Estimated by a model fitted to DFT

BaNbO3 (110) on Ti3Se4 (10-10) by surrogate r2SCAN+rVV10 => work of separation 1.43 J/m²
Cu (001) in contact with TaB (101) by surrogate r2SCAN+rVV10 (remark: this method has passed no lab check, and failed one on pairs that react) => work of separation 3.65 J/m²